Neural-network predictions for possibly hypothetical materials (not first-principles results).

When orthorhombic Gd$_{18}$Co$_4$Si$_4$Au (Cmcm, no. 63) is calculated with ML-r2SCAN, the second-order elastic constant C$_{66}$ is 32 GPa. We ran ML-r2SCAN on Y2CoIr (P4/mmm) and found that its second-order elastic constant C$_{66}$ is 48 GPa.